Surrogate-model predictions

estimated r²SCAN+rVV10 predicts that Ru(0001) on ZnTiO<sub>3</sub>(0001) (remark: this method failed a lab check: work of separation) has a work of separation of 1.4 J m-2. estimated r²SCAN+rVV10 gives TaP(001) on Ti<sub>2</sub>InN(10-10) a work of separation of 2.6 J m-2. estimated r²SCAN+rVV10 gives SrTl(111) on Cu<sub>2</sub>GeTe<sub>3</sub>(121) a work of separation of 1.9 J m-2. estimated r²SCAN+rVV10 predicts that TaRu(101) on Pd<sub>2</sub>Si(11-21) has a work of separation of 3.7 J m-2. estimated r²SCAN+rVV10 predicts that Ca<sub>3</sub>BN<sub>3</sub>(110) on triclinic HfZrO<sub>4</sub>(001) [baddeleyite (001)] has a work of separation of 1.4 J m-2. estimated r²SCAN+rVV10 predicts that C2/m Pt3Si(10-1) on P63/mcm Zr5Ge3(10-10) has a work of separation of 4.7 J m-2. estimated r²SCAN+rVV10 predicts that P63/mmc Lu(10-11) on P6/mmm HfB2(10-11) has a work of separation of 3.3 J m-2. estimated r²SCAN+rVV10 predicts that Cmcm BaPd(010) on Pm-3m MgAu(110) has a work of separation of 1.1 J m-2. estimated r²SCAN+rVV10 gives Ta<sub>3</sub>B<sub>2</sub>(110) on Nb<sub>3</sub>Pt(110) a work of separation of 5.4 J m-2. estimated r²SCAN+rVV10 gives Ti<sub>2</sub>GaN(0001) on hexagonal La(0001) a work of separation of 2.8 J m-2. estimated r²SCAN+rVV10 gives F-43m ZnTe(110) on I-42m Zr3GeO8(001) a work of separation of 0.3 J m-2. estimated r²SCAN+rVV10 predicts that LaPb<sub>3</sub>(110) on LaCu<sub>2</sub>(10-11) has a work of separation of 1.6 J m-2. estimated r²SCAN+rVV10 gives TiB<sub>2</sub>(10-11) on SrAg<sub>5</sub>(10-10) a work of separation of 2 J m-2. estimated r²SCAN+rVV10 predicts that Tl(10-10) on InBi(001) has a work of separation of 0.6 J m-2. estimated r²SCAN+rVV10 gives PdAs<sub>2</sub>(111) on La<sub>2</sub>O<sub>2</sub>Te(102) (remark: this method failed a lab check: work of separation) a work of separation of 0.9 J m-2. estimated r²SCAN+rVV10 gives hexagonal NbN(10-12) on GaAs(100) (remark: this method failed a lab check: work of separation) a work of separation of 3 J m-2. estimated r²SCAN+rVV10 gives PdSb<sub>2</sub>(111) on Mo(100) a work of separation of 3.5 J m-2. estimated r²SCAN+rVV10 gives Ca(111)/C49-structured TiSi<sub>2</sub>(111) (remark: this method has passed no lab check, and failed one on pairs that react) a work of separation of 2.2 J m-2. estimated r²SCAN+rVV10 predicts that Pd(110) on Mo<sub>2</sub>N(100) has a work of separation of 3.6 J m-2. estimated r²SCAN+rVV10 predicts that TiSi<sub>2</sub>(111) (Fddd) on hexagonal La(0001) has a work of separation of 2.7 J m-2. estimated r²SCAN+rVV10 gives R-3m Ba3As2O8(01-12) on Pnma Bi2S3(100) a work of separation of 0.5 J m-2. estimated r²SCAN+rVV10 predicts that Pd<sub>7</sub>Se<sub>4</sub>(100) on TiAl(110) has a work of separation of 3.3 J m-2. estimated r²SCAN+rVV10 gives MoB<sub>2</sub>(01-12) on YPt<sub>3</sub>(100) a work of separation of 4.3 J m-2. estimated r²SCAN+rVV10 predicts that YPt<sub>2</sub>(111) on Pd(110) has a work of separation of 4.4 J m-2. estimated r²SCAN+rVV10 gives rhombohedral GeTe(11-20) on Gd<sub>2</sub>Sn<sub>2</sub>O<sub>7</sub>(110) a work of separation of 0.5 J m-2. estimated r²SCAN+rVV10 gives Fm-3m VH2(111) on R-3m Ba3Nb2O8(0001) (remark: this method failed a lab check: work of separation) a work of separation of 0.4 J m-2. estimated r²SCAN+rVV10 gives PrPt<sub>2</sub>(100) on YCo<sub>5</sub>(10-10) a work of separation of 3.8 J m-2. estimated r²SCAN+rVV10 predicts that CuZn(110)/Zr-terminated CaZrO<sub>3</sub>(010) (remark: this method failed a lab check: a work of adhesion's change between two substrates) has a work of separation of 1.1 J m-2. estimated r²SCAN+rVV10 predicts that CaH<sub>2</sub>(100) on Ba<sub>2</sub>ZnBi<sub>2</sub>(010) has a work of separation of 0.6 J m-2. estimated r²SCAN+rVV10 gives Ra(110) on InGaSb<sub>2</sub>(112) [zincblende (110)] (remark: this method failed a lab check: work of separation) a work of separation of 1.2 J m-2. estimated r²SCAN+rVV10 gives MgAu(111) on CoGa(110) a work of separation of 2.3 J m-2. estimated r²SCAN+rVV10 gives RuAl(110)/Sc-terminated ScB<sub>2</sub>(11−21) (remark: this method has passed no lab check, and failed one on pairs that react) a work of separation of 2.8 J m-2.